Surrogate-model predictions

Compound	Method	Remark	W_sep [J/m2]
P-3m1 Ta2C(10-10) on Fm-3m Co2MnSi(111)	ML-r²SCAN+rVV10	-	5.17
normal spinel MgIn2S4(100) covered by kesterite-type Cu2ZnSnS4(001)	ML-r²SCAN+rVV10	-	0.83
tetragonal BaMoO4(101) covered by hexagonal MoS2(0001)	ML-r²SCAN+rVV10	-	0.32
R-3c LaCuO3(10-14) on Fd-3m Ge(110)	ML-r²SCAN+rVV10	this method failed a lab check: work of separation	2.99
face-centered cubic Au(110) covered by hexagonal MgB2(10-11)	ML-r²SCAN+rVV10	-	2.35
film of Sr(001) on Ti-terminated tetragonal perovskite-structured PbTiO3(100)	ML-r²SCAN+rVV10	this method failed a lab check: a work of adhesion's change between two substrates	1.99
cubic Si(100) covered by β-Co(100)	ML-r²SCAN+rVV10	this method failed a lab check: work of separation	3.48
Pmmn Ag3Sn(001) on Pm-3m HoTl(100)	ML-r²SCAN+rVV10	-	2.3
orthorhombic HfGeTe4(010) covered by orthorhombic Pd7Se4(110)	ML-r²SCAN+rVV10	this method failed a lab check: work of separation	0.78
Im-3m Cr(100) on Pm-3m BaMoO3(100)	ML-r²SCAN+rVV10	-	4.03
pyrochlore Lu2Sn2O7(110) covered by B2 TmTl(110)	ML-r²SCAN+rVV10	this method failed a lab check: work of separation	2.77
tetragonal MnF2(100) covered by orthorhombic CuTe(001)	ML-r²SCAN+rVV10	this method failed a lab check: work of separation	0.24
trigonal CaMg2Sb2(0001) covered by hexagonal LaZn5(10-10)	ML-r²SCAN+rVV10	this method failed a lab check: work of separation	1.34
trigonal AlPO4(0001) covered by α-GaF3(0001)	ML-r²SCAN+rVV10	-	3.04
Pm-3m NdZn(111) on Im-3m Mo(111)	ML-r²SCAN+rVV10	-	3.51
cubic NiMnSb(110) covered by cubic SrMg(110)	ML-r²SCAN+rVV10	-	1.98
P63/mmc Ru2B3(10-10) on Pbam Ca2SnO4(010)	ML-r²SCAN+rVV10	this method failed a lab check: work of separation	2.83
cubic LuPd(100) covered by cubic Ir(111)	ML-r²SCAN+rVV10	-	5.02
CrVO4-type InVO4(010) covered by cubic K2PdCl6(111)	ML-r²SCAN+rVV10	-	0.35
antiferroelectric PbZrO3(011) covered by hexagonal NbN(10-10)	ML-r²SCAN+rVV10	this method failed a lab check: work of separation	1.02
orthorhombic CrB(010) covered by hexagonal Mg(0001)	ML-r²SCAN+rVV10	-	3.2
P213 RuGe(100) on P4/nmm BaHI(001)	ML-r²SCAN+rVV10	-	0.8
cubic Mo3Si(111) covered by body-centered cubic Na(110)	ML-r²SCAN+rVV10	-	1.45
rhombohedral Cs2O(0001) covered by orthorhombic AlInN2(010) [wurtzite (10-10)]	ML-r²SCAN+rVV10	-	0.5